Output of a DFT surrogate for materials that may not exist:

Compound; Space group; Functional; Remark; ω_max(Γ) [cm^-1]
ordered Zr₁.₅Ti₁.₅GaC; #6; ML-r²SCAN; without LO-TO splitting; 603
AgCoIn₄Se₈; #160; ML-r²SCAN; without LO-TO splitting; 250
KCu5P5O18; P1; ML-r2SCAN+U; without LO-TO splitting; 1204
C₅H₈ClN₃; #12; ML-r2SCAN+rVV10; without LO-TO splitting; 3350
Cu₂CdGeTeSe₃; #15; ML-r²SCAN; without LO-TO splitting; 256
BaAu₂GeS₄; #20; ML-r²SCAN; without LO-TO splitting; 383
Zn₂H₁₅C₁₃N₉O₁₄; #13; ML-r2SCAN+rVV10; without LO-TO splitting; 3607
Ca₃Be₂Cu₂Ge₄BiP₉; #82; ML-r²SCAN; without LO-TO splitting; 478
Ba2MnNbO6; I4/mmm; ML-r2SCAN+U; without LO-TO splitting; 769
K3Y2ScO6; C2/m; ML-r2SCAN0; without LO-TO splitting; 553
CsAgF₄ (cesium tetrafluoroargentate(III)); #140; ML-r²SCAN; without LO-TO splitting; 591
MnBi₂O₄; #135; ML-HSE06; without LO-TO splitting; 645
Sr₂ScNpO₆; #14; ML-r2SCAN+rVV10; without LO-TO splitting; 730
RbNa₂SbS₄; #121; ML-r2SCAN+rVV10; without LO-TO splitting; 363
W₂B (ditungsten boride); #60; ML-r²SCAN; without LO-TO splitting; 670
K3Ti2Cl9; Cmc21; ML-r2SCAN+U+rVV10; without LO-TO splitting; 368
Te2N5; P21; ML-r²SCAN; without LO-TO splitting; 2017
La₄V₃Sb₃S₅; #12; ML-r²SCAN; without LO-TO splitting; 348
half-Heusler ZrIrSb; -; ML-r²SCAN; without LO-TO splitting; 199
Nb₂V₂C₃; #12; ML-r²SCAN; without LO-TO splitting; 729
Nd₆HfO₁₁; #36; ML-PBE0; without LO-TO splitting; 675
MgAlGa4Cu2; Pmma; ML-r²SCAN; without LO-TO splitting; 301
Ca₄La₂GePt₂; #65; ML-r²SCAN; without LO-TO splitting; 200
Sr₁₀Ca₅Mg₃Pt₆; #71; ML-r²SCAN; without LO-TO splitting; 226
NiGe₆N₂H₄Br₂; #15; ML-r2SCAN+rVV10; without LO-TO splitting; 2613
Ag2Cu2SeO5; P21; ML-r²SCAN; without LO-TO splitting; 740
HgCuSe₂; #122; ML-r2SCAN+rVV10; without LO-TO splitting; 214
Cs₆PuFe₃I₁₂Br₆; #62; ML-r2SCAN+U+rVV10; without LO-TO splitting; 252
Sr2BSb2I; P21/m; ML-r²SCAN; without LO-TO splitting; 818
SmTaO₄ (samarium tantalate); #109; ML-HSE06; without LO-TO splitting; 863
Zn₂WO₄; #62; ML-HSEsol; without LO-TO splitting; 930
ErSiSnO₅; #71; ML-r2SCAN+U; without LO-TO splitting; 983